Estimates for ideal, clean interfaces

[ML-predicted r2SCAN+rVV10] P6/mmm LaCu2(10-11) on R-3m GaGeTe(0001) (remark: this method failed a lab check: work of separation): ideal work of separation = 0.73 J m⁻²
[ML-predicted r2SCAN+rVV10] Ba5Nb4O15(0001) [P-3m1] with a Nd2O3(0001) [P-3m1] overlayer: ideal work of separation = 0.84 J m⁻²